Estimates, from a fitted model

# ML-estimated hardness [GPa]; ML-estimated bulk modulus B [gigapascals]; ML-estimated Hill shear modulus [GPa]; ML-estimated formation enthalpy [eV/atom]; ML-estimated volume per atom [Å³]
ZrMn₂Ni₂Pd₂S₄ (space group #6) is 3.2, 100, 39.8, -0.8, 16.02
Al₆As₅ (space group #15) is 5.4, 72, 40.4, -0.52, 22.4
NdTlAg₂Se₃ is 1.2, 44.4, 19.3, -0.9, 25.4
Al₄C₄Pt is 13, 180, 107, -0.29, 11.63
ScIr₃ is 3.5, 248, 121, -0.62, 15.01
Cr₃Ge₂ is 5.2, 116, 70, -0.12, 13.51
MgPt is 3.4, 134, 60, -0.8, 15.41
Nb₈B₁₁ is 24, 271, 207, -0.8, 10.37
V₀.₄Ti₀.₆Au is 3.2, 164, 60, -0.34, 16.17
CsSrAs is 1.5, 21.6, 9.2, -0.9, 38.4
NdSi₃Ge (space group #221) is 5.0, 87, 44.5, -0.40, 19.11
ZnSi3CN6 is 11, 101, 51, -0.8, 12.74
RbPS2 is 0.72, 13.9, 6.8, -0.80, 28.5
Ti₄AlC₃ is 7.1, 176, 140, -0.9, 12.12
Rb₄GdEr₂O₄F₅ is 2.7, 58, 28.5, -3.4, 18.35
Al₀.₆Ga₂.₄Ni₂ (space group #164) is 9, 131, 73, -0.48, 13.73